compound & symmetry & functional & formation energy [eV/atom] \\
\hline
Rb$_3$Br$_2$Cl & P4/mmm & ML-r2SCAN+rVV10 & -2.09 \\
intermetallic Pt$_2$In$_3$ & P$\bar{3}$m1 & ML-r²SCAN & -0.58 \\
ordered Hg$_{0.0625}$Zn$_{0.9375}$ & P$\bar{6}$m2 & ML-r2SCAN+rVV10 & 0.03 \\
nickel cadmium oxide (Ni$_2$CdO$_3$) & P1 & ML-r²SCAN & -1.17 \\
cesium beryllium yttrium selenide (CsBeYSe$_3$) & Cmcm & ML-r²SCAN & -1.67 \\
Sr$_2$SeF$_2$ & I4/mmm & ML-r2SCAN+rVV10 & -3.49 \\
intermetallic Pt$_6$Zn$_5$Ni & Immm & ML-r²SCAN & -0.52 \\
Ca$_2$V$_2$SiO$_6$(OLi)$_2$ & Pm & ML-r²SCAN & -2.86 \\
Rh3Al(NO2)4(NO3)16 & P-1 & ML-HSE06+D3 & -0.34 \\
barium scandium gallium oxide (Ba$_5$Sc$_3$Ga$_3$O$_{14}$) & Cmc2$_1$ & ML-r²SCAN & -3.04 \\
MgPtSbO6 & P-31c & ML-r²SCAN & -1.42 \\
C$_{28}$H$_{28}$CuN$_{14}$ & P$\bar{1}$ & ML-r2SCAN+rVV10 & 0.05 \\